Machine-learning estimates, not calculations

Within ML-predicted r2SCAN+rVV10, the Ta2Si(112)/Ti3O(0001) interface is found to have an interface separation energy of 4.85 J/m^2. Within ML-predicted r2SCAN+rVV10, the ScAl3(110)/PdSi(101) interface is found to have an interface separation energy of 2.74 J/m^2. Within ML-predicted r2SCAN+rVV10, the Cu2CdSiTe4(001)/cubic CuI(100) interface is found to have an interface separation energy of 0.78 J/m^2. the CaMg2Bi2(0001)/SiO2(101) [P41212] interface was studied in ML-predicted r2SCAN+rVV10, where its interface separation energy equals 1.89 J/m^2. Fm-3m Ag(110) on Fm-3m ScS(100) was studied in ML-predicted r2SCAN+rVV10, where its interface separation energy equals 1.08 J/m^2. Pm-3m ZrRh3(100) on R-3 Pd20Te7(11-20) was studied in ML-predicted r2SCAN+rVV10, where its interface separation energy equals 3.48 J/m^2. the cubic TaN(100)/CaI2(0001) interface was studied in ML-predicted r2SCAN+rVV10 (remark: this method failed a lab check: work of separation), where its interface separation energy equals 0.33 J/m^2. Within ML-predicted r2SCAN+rVV10, the BaNb4O6(100)/WSi2(101) interface is found to have an interface separation energy of 2.58 J/m^2. the TiC(100)/BaHI(001) interface was studied in ML-predicted r2SCAN+rVV10 (remark: this method failed a lab check: work of separation), where its interface separation energy equals 0.25 J/m^2. the Cu3Au(110)/6H SiC(10-10) interface was studied in ML-predicted r2SCAN+rVV10 (remark: this method failed a lab check: work of separation), where its interface separation energy equals 3.04 J/m^2. the Ta2C(0001)/Pb(100) interface was studied in ML-predicted r2SCAN+rVV10, where its interface separation energy equals 2.55 J/m^2. the Ca(111)/RbF(100) interface was studied in ML-predicted r2SCAN+rVV10 (remark: this method failed a lab check: work of separation), where its interface separation energy equals 0.3 J/m^2.